Crystal & Method & Remark & Unrelaxed work of separation [J/m²] \\
\hline
crystalline VAgC$_2$/a-ZrO$_2$ & ML-r²SCAN & a learned potential made the glass & 1.46 \\